{"formula": "Si26.7Sr6.8Ti2.1O64.4 glass", "xc": "ML-HSE06", "remark": "a learned potential made the glass", "estimated bandgap energy with band tails included [eV]": 4.74}
{"formula": "amorphous SiLaOx (Si:La = 77:23)", "xc": "ML-HSE06", "remark": "a learned potential made the glass", "estimated bandgap energy with band tails included [eV]": 5.83}
{"formula": "amorphous Te36Si21S43", "xc": "ML-HSE06", "remark": "a learned potential made the glass", "estimated bandgap without tail states [eV]": 2.07}
{"formula": "amorphous S88Ta12 oxide", "xc": "ML-HSE06", "remark": "a learned potential made the glass", "estimated bandgap energy with band tails included [eV]": 4.85}
{"formula": "amorphous Si96Sc4 oxide", "xc": "ML-r2SCAN", "remark": "a learned potential made the glass", "estimated bandgap energy with band tails included [eV]": 5.15}
{"formula": "Si–Sr–Sc–O–N glass (31.3 at.% Si, 4.7 at.% Sr, 3.1 at.% Sc, 38.3 at.% O and 22.5 at.% N)", "xc": "ML-HSE06", "remark": "a learned potential made the glass", "estimated bandgap energy with band tails included [eV]": 4.29}
{"formula": "Si17.2La16.8Al2.6O63.4 glass", "xc": "ML-r2SCAN", "remark": "a learned potential made the glass", "estimated bandgap energy with band tails included [eV]": 4.53}
{"formula": "Si21.1La11.3Ti2.8O64.8 glass", "xc": "ML-r2SCAN", "remark": "a learned potential made the glass", "estimated bandgap energy with band tails included [eV]": 3.68}
{"formula": "amorphous Si71Mg29 oxynitride with 19% N", "xc": "ML-HSE06", "remark": "a learned potential made the glass", "estimated bandgap energy with band tails included [eV]": 4.59}
{"formula": "Si17.3Al9.8Nb6.8O66.2 glass", "xc": "ML-r2SCAN", "remark": "a learned potential made the glass", "estimated bandgap energy with band tails included [eV]": 3.33}
{"formula": "Si–Ta–Ti–O–N glass (24.9 at.% Si, 6.7 at.% Ta, 3.5 at.% Ti, 48.1 at.% O and 16.9 at.% N)", "xc": "ML-HSE06", "remark": "a learned potential made the glass", "estimated bandgap energy with band tails included [eV]": 3.26}
{"formula": "Si14.4Al13.1Ta6.9O65.6 glass", "xc": "ML-HSE06", "remark": "a learned potential made the glass", "estimated bandgap energy with band tails included [eV]": 5.01}